At the ML-r2SCAN+rVV10 level, P21/m Nb2Se3(10-1) on I-43d Y2C3(110) (remark: this method failed a lab check) shows a work of separation W_sep of 1.49 J/m2. At the ML-r2SCAN+rVV10 level, PrSF(001) deposited on tetragonal germanium dioxide (100) (remark: this method failed a lab check) shows a work of separation W_sep of 0.46 J/m2. At the ML-r2SCAN+rVV10 level, Ba₃As₂O₈(011̄2) deposited on SrMg₂As₂(0001) (remark: this method failed a lab check) shows a work of separation W_sep of 0.79 J/m2. At the ML-r2SCAN+rVV10 level, Pnma LaInO3(100) on P-3m1 MgBr2(0001) (remark: this method failed a lab check) shows a work of separation W_sep of 0.27 J/m2.